Machine-learning estimates, not calculations

{"formula": "Ca(111) deposited on Ca-ended CaZrO3(010)", "xc": "ML-predicted r2SCAN+rVV10", "remark": "this method failed a lab check: a work of adhesion's change between two substrates", "work of separation [J/m²]": 0.97}
{"formula": "film of hexagonal Hf5Si3(10-10) on orthorhombic ZrGeTe4(010)", "xc": "ML-predicted r2SCAN+rVV10", "remark": "this method failed a lab check: work of separation", "work of separation [J/m²]": 1.85}